Approximate values from a learned model (not calculations):

We ran ML-PBEsol on a neutral missing O atom in Gd6Ga3Sb3Mo2O24 (P3m1, No. 156) (O-rich regime) and found that its energy of formation is 3.9 eV.
When the (100) facet of SrZnFeNbO6 (P2_1, No. 4) is calculated with ML-r²SCAN, the ionization energy is 5.7 eV.
We ran an ML model of the study of adsorption in HSE06 (starting from r2SCAN's structures) on the (010) facet of diyttrium trisulfide (Fddd, No. 70) and found that its ΔE_ads(CO) at the HSE06 level is -0.5 eV.
When the (001) facet of Na3LiCa2Th2Se8 (P-1, No. 2) is calculated with ML-r2SCAN+rVV10, the surface formation energy is 0.5 J/m2.
We ran ML-HSE06 on a-Si0.4Ti0.32Y0.28O1.86 (remark: a learned potential made the glass) and found that its predicted band gap including tail states is 4.6 eV.
When a-Te0.37Nb0.26Ta0.23Ti0.14O2.245 is calculated with ML-r2SCAN+rVV10 (remark: a learned potential made the glass), the mass density (ρ) is 5.5 g/cm³.
When a-Ge0.03Si0.17As0.54Te0.13Se0.13 is calculated with ML-r2SCAN+D3 (remark: a learned potential made the glass), the per-atom formation energy is 0.0 eV atom⁻¹.
When iron triiodide (R-3, No. 148) is calculated with ML-r2SCAN+U+rVV10 (remark: without LO-TO splitting), the maximum zone-center phonon frequency (no LO-TO splitting) is 206 1/cm.